Calculated results with some random noise added

crystal; space group; system; functional; migration barrier for 3D percolation [eV]
BN (boron nitride); F-43m; Sn_i diffusion, zinc-blende, charge state +2; approximate r2SCAN; 6.81